Estimated by a model fitted to DFT

Pm3̄m VRh₃ (111) grown on Im3̄m W (110); estimated r2SCAN+rVV10; work of separation W_sep: 5.51 J/m2
Im3̄m V (111) grown on Pm3̄m NiAl (111); estimated r2SCAN+rVV10; work of separation W_sep: 6.16 J/m2
Pm3̄m LiTl (111) grown on Pm3̄m TiTc (110); estimated r2SCAN+rVV10; work of separation W_sep: 2.1 J/m2
P6/mmm NbB₂ (0001) grown on P6₃/mmc Hf (0001); estimated r2SCAN+rVV10; work of separation W_sep: 7.86 J/m2
Fm3̄m CaF₂ (111) grown on Pna2₁ MgGeN₂ (100); estimated r2SCAN+rVV10; work of separation W_sep: 0.93 J/m2
Fm3̄m LaMg₃ (110) grown on P2₁ HfZrO₄ (001) [ferroelectric hafnia (100)]; estimated r2SCAN+rVV10 (remark: this method failed a lab check: work of separation); work of separation W_sep: 1.46 J/m2
P3̄m1 MgBr₂ (0001) grown on Pn3̄m SiC₂N₄ (110); estimated r2SCAN+rVV10; work of separation W_sep: 0.11 J/m2
Pm3̄m AuZn (100) grown on F4̄3m YPtSb (110); estimated r2SCAN+rVV10 (remark: this method failed a lab check: work of separation); work of separation W_sep: 2.14 J/m2
I4/mcm Nb₅Ge₃ (101) grown on P6₃/mmc AlTi₄N₃ (0001); estimated r2SCAN+rVV10; work of separation W_sep: 4.6 J/m2
I4/mmm Pt₂Si (101) grown on Fm3̄m Co₂FeAl (110); estimated r2SCAN+rVV10; work of separation W_sep: 3.21 J/m2
P6₃/mmc CuScO₂ (101̄0) grown on C2/c ZrMo₂O₈ (201̄); estimated r2SCAN+rVV10; work of separation W_sep: 1.01 J/m2
Ibam V₆Si₅ (011) grown on P4̄3m Cu₃VS₄ (110); estimated r2SCAN+rVV10 (remark: this method failed a lab check: work of separation); work of separation W_sep: 1.82 J/m2
Fd3̄m MgAl₂O₄ (100) grown on Immm K₂PtS₂ (001); estimated r2SCAN+rVV10; work of separation W_sep: 0.7 J/m2
Pnma CoB (210) grown on F4̄3m NiMnSb (110); estimated r2SCAN+rVV10; work of separation W_sep: 3.03 J/m2
Fd3̄m LaRu₂ (110) grown on P6₃/mcm Hf₅Si₃ (101̄0); estimated r2SCAN+rVV10; work of separation W_sep: 5.13 J/m2
Fm-3m CoSi2(111) on R3m Ga3PO7(11-20); estimated r2SCAN+rVV10 (remark: this method failed a lab check: work of separation); work of separation W_sep: 2.16 J/m2
I4/mmm TaNi2(112) on Pm-3m FeRh(100); estimated r2SCAN+rVV10; work of separation W_sep: 4.13 J/m2
Fm-3m TiN(100) on P63/mmc SrCuAs(0001); estimated r2SCAN+rVV10 (remark: this method failed a lab check: work of separation); work of separation W_sep: 0.61 J/m2
Pm3̄m LaPb₃ (100) grown on P4/mbm Mo₃B₂ (100); estimated r2SCAN+rVV10; work of separation W_sep: 2.49 J/m2
P6₃/m Ti₃Se₄ (101̄0) grown on Fm3̄m SnF₃ (110); estimated r2SCAN+rVV10 (remark: this method failed a lab check: work of separation); work of separation W_sep: 1.47 J/m2
I4/mcm Cr₅B₃ (112) grown on P3̄m1 Tm₂O₂S (0001); estimated r2SCAN+rVV10 (remark: this method failed a lab check: work of separation); work of separation W_sep: 2.61 J/m2
W₂C (111) (ζ-Fe2N type)–Ta (110) interface; estimated r2SCAN+rVV10 (remark: this method has passed no lab check, and failed one on pairs that react); work of separation W_sep: 4.57 J/m2
Pnma MoGe₂ (001) grown on Fd3̄m LaMg₂ (110); estimated r2SCAN+rVV10; work of separation W_sep: 2.8 J/m2
P63/mmc Tl(10-10) on R-3c ZnCO3(10-14); estimated r2SCAN+rVV10 (remark: this method failed a lab check: work of separation); work of separation W_sep: 0.48 J/m2
I4₁md NbAs (001) grown on Aea2 Si₂CN₄ (100); estimated r2SCAN+rVV10 (remark: this method failed a lab check: work of separation); work of separation W_sep: 3.16 J/m2
Pm3̄m YMg (110) grown on R3̄m NaTmS₂ (101̄4); estimated r2SCAN+rVV10 (remark: this method failed a lab check: work of separation); work of separation W_sep: 1.45 J/m2
Pm3̄m ScPt₃ (110) grown on P6₃/mmc Hf (0001); estimated r2SCAN+rVV10; work of separation W_sep: 6.02 J/m2
P6₃/mmc MnSb (101̄0) grown on I4̄2d SiO₂ (100); estimated r2SCAN+rVV10 (remark: this method failed a lab check: work of separation); work of separation W_sep: 1.53 J/m2
P4₂/mnm GeO₂ (110) grown on P2₁2₁2₁ Ag₂GeO₃ (010); estimated r2SCAN+rVV10; work of separation W_sep: 1.28 J/m2
SnO₂ (101) (rutile type)–Pt (001) interface; estimated r2SCAN+rVV10 (remark: this method failed a lab check: a work of adhesion's change between two substrates); work of separation W_sep: 2.06 J/m2
Na₂O (110) (antifluorite type)–Al (001) interface; estimated r2SCAN+rVV10 (remark: this method failed a lab check: a work of adhesion's change between two substrates); work of separation W_sep: 1.52 J/m2
Fm3̄m CoSi₂ (110) grown on Pnma NaMgF₃ (001); estimated r2SCAN+rVV10 (remark: this method failed a lab check: work of separation); work of separation W_sep: 0.62 J/m2